Machine-learning estimates for possibly hypothetical materials (not calculations).

ML-r²SCAN+U run on ZnMg14NiO16 [P4/mmm] (remark: without LO-TO splitting) finished: top zone-centre optical mode = 629 1/cm
ML-DFT (r2SCAN) run on Mg6Sn3S4O8 [Cmmm] (remark: without LO-TO splitting) finished: top zone-centre optical mode = 695 1/cm
ML-DFT (r2SCAN) run on TiPt3 [Pm-3m] (remark: without LO-TO splitting) finished: top zone-centre optical mode = 196 1/cm
ML-r²SCAN+U run on CdCo(AsO4)(OH) [Pnma] (remark: without LO-TO splitting) finished: top zone-centre optical mode = 3405 1/cm
ML-r²SCAN+U run on BaGaO(BO3) [Pnma] (remark: without LO-TO splitting) finished: top zone-centre optical mode = 1379 1/cm
ML-r²SCANh run on niobium oxynitride (NbON) [P21/c] (remark: without LO-TO splitting) finished: top zone-centre optical mode = 837 1/cm
ML-PBE0 run on RbSeO2Cl [P21/m] (remark: without LO-TO splitting) finished: top zone-centre optical mode = 899 1/cm
ML-r²SCAN+rVV10 run on Ca2ZnPN [P31m] (remark: without LO-TO splitting) finished: top zone-centre optical mode = 549 1/cm